## Pd(111) contact to ZrS3 monolayer
ML-r2SCAN+rVV10 with HSE06 band edges results
remark: this method failed a lab check
Schottky barrier to the conduction band: 0.43 eV

## Pd(111) contact to PtSe2 monolayer
ML-r2SCAN+rVV10 with HSE06 band edges results
remark: this method failed a lab check
Schottky barrier to the conduction band: 1.15 eV

## ZrC(100) contact to ZrSe3 monolayer
ML-r2SCAN+rVV10 with HSE06 band edges results
remark: this method failed a lab check
Schottky barrier to the conduction band: 0.40 eV

## Td-WTe2 contact to PdSe2 monolayer
ML-r2SCAN+rVV10 with HSE06 band edges results
remark: this method failed a lab check
Schottky barrier to the conduction band: 1.09 eV

## monolayer WSSe (S side down) on Tl(0001)
ML-r2SCAN+rVV10 with HSE06 band edges results
remark: this method failed a lab check
Schottky barrier to the conduction band: 0.21 eV

## MoSi2(110) contact to PtS2 monolayer
ML-r2SCAN+rVV10 with HSE06 band edges results
remark: this method failed a lab check
Schottky barrier to the conduction band: 1.01 eV

## Cu(110) contact to SnSe2 monolayer
ML-r2SCAN+rVV10 with HSE06 band edges results
remark: this method failed a lab check
Schottky barrier to the conduction band: 0.22 eV

## In(101) contact to phosphorene monolayer
ML-r2SCAN+rVV10 with HSE06 band edges results
remark: this method failed a lab check
Schottky barrier to the conduction band: 0.33 eV

## Os(10-10) contact to InSe monolayer
ML-r2SCAN+rVV10 with HSE06 band edges results
remark: this method failed a lab check
Schottky barrier to the conduction band: 1.02 eV

## RuO2(110) contact to ZrSe2 monolayer
ML-r2SCAN+rVV10 with HSE06 band edges results
remark: this method failed a lab check
Schottky barrier to the conduction band: 0.57 eV

## NbS2 contact to α-In2Se3 monolayer (tetrahedral In down)
ML-r2SCAN+rVV10 with HSE06 band edges results
remark: this method failed a lab check
Schottky barrier to the conduction band: 1.38 eV

## monolayer GeSe on Ag(111)
ML-r2SCAN+rVV10 with HSE06 band edges results
remark: this method failed a lab check
Schottky barrier to the conduction band: 0.84 eV